Rough figures, taken from calculations and perturbed at random

approximate HSE run on ferroelectric orthorhombic hafnium oxide, F-Si pair (F_O–Si_Hf) finished: binding energy of the complex (F_O^{+} + Si_Hf^{0} → (F_O–Si_Hf)^{+}, energy cost of separating the pair) = 0.33 eV